Estimated by a model fitted to DFT

Within estimated r²SCAN+rVV10, a film of cubic potassium zinc fluoride (100) on orthorhombic indium monosulfide (100) is found to have a separation work of 0.32 J m⁻².